{"formula": "orthorhombic BaCu5Si2 (barium copper silicide)", "sg": "No. 71", "case": "(1 0 3) facet", "xc": "ML-DFT-r2SCAN", "WF [eV]": 3.48}
{"formula": "hexagonal In3N (indium nitride)", "sg": "No. 176", "case": "(10-10) facet", "xc": "ML-DFT-r2SCAN", "WF [eV]": 3.89}
{"formula": "rhombohedral La2Mg2Te (lanthanum magnesium telluride)", "sg": "No. 166", "case": "(01-12) facet", "xc": "ML-r2SCAN+rVV10", "WF [eV]": 3.09}
{"formula": "monoclinic ZrRuP2 (zirconium ruthenium phosphide)", "sg": "No. 12", "case": "(1 0 0) facet", "xc": "ML-DFT-PBEsol", "WF [eV]": 4.65}
{"formula": "tetragonal Mg-Al-Zn-Ni compound Mg5Al5Zn8Ni2(1 1 0) surface", "sg": "No. 123", "xc": "ML-DFT-r2SCAN", "WF [eV]": 4.06}
{"formula": "hexagonal Hf-Au-Al compound HfAuAl(10-10) surface", "sg": "No. 189", "xc": "ML-DFT-r2SCAN", "WF [eV]": 4.18}
{"formula": "Al5Si", "sg": "Cmmm", "case": "(010) surface", "xc": "ML-DFT-r2SCAN", "WF [eV]": 4.30}
{"formula": "tetragonal Sc11P10 (scandium phosphide)", "sg": "No. 139", "case": "(1 1 4) facet", "xc": "ML-DFT-r2SCAN", "WF [eV]": 3.91}